Machine-learning estimates, not calculations

{"compound": "corundum-type Mg₄Nb₂O₉(0001)/cubic ZnTe(111)A stack", "method": "estimated r²SCAN+rVV10", "work of separation [J/m²]": 0.7}
{"compound": "Pt(001) on ThO2(111) (fluorite structure)", "method": "estimated r²SCAN+rVV10", "remark": "this method failed a lab check: a work of adhesion's change between two substrates", "work of separation [J/m²]": 1.5}